crystal, space group, theory, surface energy γ [J/m^2]
dicobalt silicide (001), "P4/mmm, #123", ML-DFT (r2SCAN), 2.2